ML-r2SCAN with spin–orbit coupling gives Mg4Si7O18 in #14 a r2SCAN gap with the coupling of 5.42 eV.

ML-r²SCAN predicts that AsO(PO4) in P4/n has a reflectance below the gap of 0.079.

ML-r²SCAN gives Ca6Zn2Al in #71 an elastic constant (C12) of 18 GPa.

ML-r²SCAN predicts that BaAlAuP in Pmm2 has a formation energy with spin-orbit coupling of -0.85 eV/atom.

ML-r²SCAN predicts that VIr2O in #65 has a formation energy with spin-orbit coupling of -0.87 eV/atom.

ML-r²SCAN gives Sr2MnRh2 in #71 an interband ε2 (2 eV) of 15.0.

ML-r²SCAN predicts that Nb6AgSb2 in #189 has a bulk over shear modulus of 3.07.

ML-r²SCAN predicts that Sn2IrPd11Pt15 in #71 has a colour CIELAB (L*) of 86.8.